Machine-learning estimates, not calculations

Calculations on hexagonal Sc5Si3(0001) grown on orthorhombic Ag2BaSnS4(010) with ML-estimated r2SCAN+rVV10 (remark: this method failed a lab check: work of separation) yield a work per unit area to separate the interface into two free surfaces of 2.3 J/m^2. Calculations on hexagonal Tc(0001) grown on β-Ta2N(11-2-1) with ML-estimated r2SCAN+rVV10 yield a work per unit area to separate the interface into two free surfaces of 4.7 J/m^2. Calculations on P-6m2 TaN(10-10) on Pm-3m CsBr(100) with ML-estimated r2SCAN+rVV10 (remark: this method failed a lab check: work of separation) yield a work per unit area to separate the interface into two free surfaces of 0.3 J/m^2. Calculations on hexagonal AlB2(10-12) grown on orthorhombic Nb2C(100) with ML-estimated r2SCAN+rVV10 yield a work per unit area to separate the interface into two free surfaces of 3.7 J/m^2. With ML-estimated r2SCAN+rVV10, we obtain for trigonal HfTe2(0001) grown on cubic PrB6(111) a work per unit area to separate the interface into two free surfaces of 0.5 J/m^2. With ML-estimated r2SCAN+rVV10, we obtain for hexagonal C(0001) grown on orthorhombic BaGeO3(001) (remark: this method failed a lab check: work of separation) a work per unit area to separate the interface into two free surfaces of 0.4 J/m^2. Calculations on hexagonal WN(0001) grown on cubic RuGe(100) with ML-estimated r2SCAN+rVV10 (remark: this method failed a lab check: work of separation) yield a work per unit area to separate the interface into two free surfaces of 4.7 J/m^2. Calculations on Fm-3m ThN(100) on P-6m2 InSe(0001) with ML-estimated r2SCAN+rVV10 (remark: this method failed a lab check: work of separation) yield a work per unit area to separate the interface into two free surfaces of 1.3 J/m^2. Calculations on Fm-3m Ag(110) on Pca21 CoAsS(010) with ML-estimated r2SCAN+rVV10 (remark: this method failed a lab check: work of separation) yield a work per unit area to separate the interface into two free surfaces of 1.2 J/m^2. Calculations on cubic BaMoO3(100) grown on cubic LaP(100) with ML-estimated r2SCAN+rVV10 (remark: this method failed a lab check: work of separation) yield a work per unit area to separate the interface into two free surfaces of 1.4 J/m^2. With ML-estimated r2SCAN+rVV10, we obtain for B2 TbMg(111) grown on tetragonal TiAl3(101) a work per unit area to separate the interface into two free surfaces of 2.6 J/m^2. Calculations on orthorhombic PtSi(101) grown on fcc Cu(110) with ML-estimated r2SCAN+rVV10 yield a work per unit area to separate the interface into two free surfaces of 2.9 J/m^2.